Approximate values: calculated results with some random noise added.

Question: For Ta with Ca in solid solution (900 K), what is the intergranular segregation free energy in approximate r2SCAN meta-GGA? Answer: about -1.35 eV.
We consider Ti with Se in solid solution (900 K), for which the approximate r2SCAN meta-GGA intergranular segregation free energy is -0.84 eV.
[approximate r2SCAN meta-GGA] The intergranular segregation free energy for Mo with Ti in solid solution (550 K) is 0.2 eV.
Evaluating the intergranular segregation free energy for Pb in Ru at 400 K with approximate r2SCAN meta-GGA gives about -1.3 eV.
For the intergranular segregation free energy of Ti with Tl in solid solution (600 K), approximate r2SCAN meta-GGA yields about -0.4 eV.
For the intergranular segregation free energy for Se solute in hcp Co at 600 K, the approximate r2SCAN meta-GGA value is about -0.09 eV.
Approximate r2SCAN meta-GGA | Ti in Co at 650 K | intergranular segregation free energy | about -0.27 eV
For the intergranular segregation free energy for Cu in Ti at 450 K, the approximate r2SCAN meta-GGA value is -0.13 eV.
The approximate r2SCAN meta-GGA prediction for the intergranular segregation free energy of Rh with P in solid solution (800 K) is -1.54 eV.
With approximate r2SCAN meta-GGA, the intergranular segregation free energy for Pt with As in solid solution (700 K) is about -0.85 eV.
We report the approximate r2SCAN meta-GGA intergranular segregation free energy for Ti with Be in solid solution (500 K) as -0.35 eV.
Result for Cu with O in solid solution (600 K), approximate r2SCAN meta-GGA level, intergranular segregation free energy: -0.9 eV.
We consider Y in Ru at 700 K, for which the approximate r2SCAN meta-GGA intergranular segregation free energy is -1.07 eV.
The intergranular segregation free energy obtained with approximate r2SCAN meta-GGA for Ni with K in solid solution (750 K) is about -2.14 eV.
The approximate r2SCAN meta-GGA prediction for the intergranular segregation free energy of La in Ta at 650 K is -1.31 eV.
Approximate r2SCAN meta-GGA intergranular segregation free energy for Rh with Se in solid solution (900 K): about -1.2 eV.
